Values estimated by a neural network (not first-principles results)

Task: estimate the ML-HSE06 on a learned potential's paths result for chlorine diffusion via vacancies in SnCl₂ (Pnma) (ion charge: -1, path: the easiest).
Answer: barrier height for migration 0.22 eV

Q: What does ML-HSE06 give for Ca₄BiSbS (Cmcm)?
A: The estimated bandgap energy is 1.23 eV.